Q: What does ML-DFT (r2SCAN) give for B$_3$AsSb$_2$(010) surface [Cc, no. 9]?
A: The ionization energy is 4.9 eV.